About these data: all values are estimated by a machine-learned model of the named method and are neither calculated nor measured. Some random noise has been added.

We report the ML-estimated r2SCAN+rVV10 relaxed film-substrate work of separation for W(110) bonded to Sr-terminated SrVO3(001) with a sheet density of 2.3e14 Zr atoms per cm² in between (remark: this method has passed no lab check, and failed one on pairs that react) as 1.10 J m-2.
Using ML-estimated DFT (r2SCAN), we find that the separation energy per unit area (after relaxation, impurity kept on the side that minimizes the energy) for Os(0001) on Ta2C(01-12) with Cl at 0.86 monolayer coverage between them (remark: not checked against measurements) is about 1.1 J m-2.
For the RuAl(110)/ScB2(10-11) junction incorporating B at an areal density of 4.8 nm^-2 (remark: not checked against measurements), we find the ML-estimated DFT (r2SCAN) interfacial work of separation (both surfaces relaxed, impurity retained by the one that binds it more strongly) to be 3.63 J m-2.
ML-estimated DFT (r2SCAN) puts the relaxed separation work for the Pt(111)/La2O3(0001) stack with a sheet density of 7.5e14 B atoms per cm² between the layers (remark: not checked against measurements) at 1.89 J m-2.
Note on the Cu(111)/tetragonal zirconia-type ZrO2(101) boundary decorated with a sheet density of 6.6e14 Cl atoms per cm² (remark: not checked against measurements): impurity-modified work of separation with ML-estimated DFT (r2SCAN) is about 0.2 J m-2.
ML-estimated DFT (r2SCAN) work of separation (relaxed, with the impurity staying on whichever surface gives the lower energy) for Au(111) deposited over 1.3e15 S atoms per square centimetre on YVO4(100) (remark: not checked against measurements): about 0.16 J m-2.
As for Al(111) deposited over 1.1e15 atoms/cm² of H on AlF3(01-12) (remark: not checked against measurements), the film-substrate work of separation (including relaxation, with the impurity remaining on the surface where it is more stable) with ML-estimated DFT (r2SCAN) comes out at 0.5 J m-2.
